Surrogate-model predictions

At the ML-predicted r²SCAN+rVV10 level, La(110) (Fm-3m) grown on BaCO3(101) (Pnma) (remark: this method failed a lab check: work of separation) shows a work of interfacial separation of 1 J m⁻².